Estimates, from a fitted model

Columns: ML-estimated bulk modulus [GPa]; ML-estimated thermal conductivity [W m⁻¹ K⁻¹]
K1.85Rb0.15BaFeF7 = 42.2 1.7
intermetallic HoPbGa = 65 15
Ag5Se1.25S0.75Br = 47.1 0.24
Ge2Bi = 53 10
ZnCl0.1Br1.9 = 14.9 1.3
gallium palladium sulfide Ga2PdS4 = 37.7 5.3
B50C2 = 220 59
lithium oxide Li4O6 = 51 3.7